Estimates for ideal, clean interfaces

Formula & Theory & Remark & Work of separation W$_{sep}$ [J m⁻²] \\
\hline
Bi(0001)/Sr$_2$PdO$_3$(001) interface & ML-estimated r²SCAN+rVV10 & this method failed a lab check: work of separation & 0.39 \\
InTe(110)/Mo$_3$B$_2$(201) interface & ML-estimated r²SCAN+rVV10 & - & 2.08 \\
Cr$_2$AlC(10$\bar{1}$0)/BeTe(110) interface & ML-estimated r²SCAN+rVV10 & this method failed a lab check: work of separation & 0.67 \\
rhombohedral MoS$_2$(0001)/CaMg$_2$N$_2$(0001) interface & ML-estimated r²SCAN+rVV10 & - & 0.57 \\